Surrogate-model predictions

crystal, case, functional, remark, transition level above valence band (+1/0) [eV]
m-HfO2, nearest-neighbour pair of B substituting for Hf and a single Mg atom replacing Hf, surrogate HSE06, shallow levels aren't counted, 0.77